Surrogate-model predictions

compound  symmetry  system  theory  remark  result
wurtzite GaN  -  F_i defect as a nearest neighbour of a single K interstitial  ML-predicted HSE06  shallow levels aren't counted  CBM-referenced depth of ε(+2/+1) 2.93 eV
α-quartz SiO2  -  complex of the S-on-O substitution and one F atom in an interstitial position at nearest-neighbour separation  estimated HSE06  shallow levels aren't counted  E_C − ε(+1/0) 4.98 eV
β-Si3N4  P63/m  C_N substitution next to an extra, interstitial C atom  ML-estimated HSE06  shallow levels aren't counted  +1/0 level below the conduction band minimum 3.22 eV
alpha-SnO  P4/nmm  complex of Ga on the Sn sublattice and a single B atom replacing Sn at nearest-neighbour separation  surrogate HSE06  shallow levels aren't counted  depth of the +1/0 level below the CBM 0.54 eV
hafnon (HfSiO4)  -  complex of B in place of one Si atom and a Fe atom occupying a Hf site  ML-estimated HSE06  shallow levels aren't counted  distance of the 0/-1 level below the conduction band 5.78 eV
m-ZrO2  -  V_Zr vacancy beside Si at an O site  ML-estimated HSE06  shallow levels aren't counted  charge transition level (-1/-2) below the conduction band minimum 1.65 eV
HfO2  Pca21  Sr substituting for Hf next to W in place of one Hf atom  surrogate HSE06  shallow levels aren't counted  transition level below conduction band (-2/-3) 0.96 eV
tetragonal GeO2  -  extra, interstitial C atom next to a K atom at an interstitial site  ML-estimated HSE06  shallow levels aren't counted  +2/+1 thermodynamic level below the CBM 1.31 eV
silicon  -  Se on Si's site next to interstitial K  ML-HSE06  shallow levels aren't counted  distance of the +2/+1 level below the conduction band 0.9 eV
Hf0.5Zr0.5O2 in hafnia's polar orthorhombic form, with Hf and Zr in alternate (001) planes  -  Ga on Hf's site next to Re on Hf's site  estimated HSE06  shallow levels aren't counted  0/-1 level below the conduction band minimum 1.67 eV
cubic GaSb  -  substitutional Zn on the Ga site next to a single K atom replacing Ga  ML-predicted HSE06  shallow levels aren't counted  ε(-2/-3) measured down from the conduction band edge 0.17 eV
rhombohedral LaAlO3  -  Cr interstitial beside Mn in place of one La atom  ML-HSE06  shallow levels aren't counted  distance of the +5/+4 level below the conduction band 5.2 eV
wurtzite BeO  -  Mg substituting for Be next to Na replacing a Be atom  ML-estimated HSE06  shallow levels aren't counted  energy of the -1/-3 transition below the conduction band bottom 0.26 eV
bixbyite Sc2O3  -  interstitial Fe atom and In occupying one Sc site on neighbouring sites  estimated HSE06  shallow levels aren't counted  distance of the +2/+1 level below the conduction band 3.18 eV
wurtzite AlN  P63mc  nearest-neighbour pair of a single N vacancy and an empty N lattice site  surrogate HSE06  shallow levels aren't counted  distance of the 0/-1 level below the conduction band 1.04 eV
zinc oxide (ZnO)  -  pair made of a substitutional tin impurity at the zinc site and a vanadium interstitial  ML-estimated DFT-HSE06  shallow levels aren't counted  trap depth Ec − Et (+2/+1) 0.67 eV
bixbyite In2O3  Ia-3  complex of Cl replacing an O atom and S on the O site  surrogate HSE06  shallow levels aren't counted  transition level below conduction band (+3/+1) 1.3 eV
beta-Ga2O3  C2/m  C on O's site next to Mo on Ga's site  ML-predicted HSE06  shallow levels aren't counted  transition level below conduction band (+1/0) 1.28 eV
hexagonal La2O3  P-3m1  scandium atom occupying a lanthanum site beside magnesium in place of one lanthanum atom  estimated HSE06  shallow levels aren't counted  energy of the -1/-2 transition below the conduction band bottom 0.17 eV